A fitted model's guesses for materials that may not exist (not calculations):

| formula | symmetry | case | functional | result |
|---|---|---|---|---|
| TiFeSi | P-62m | (11-21) surface | an ML model of the study of adsorption in HSE06 (starting from r2SCAN's structures) | hybrid-DFT (HSE06) adsorption energy for *H -1.18 eV |
| tetragonal thallium titanium oxide Tl4TiO4 | P4/mbm, #127 | (110) surface plane | an ML model of the study of adsorption in HSE06 (starting from r2SCAN's structures) | hybrid-DFT (HSE06) adsorption energy for *C 4.80 eV |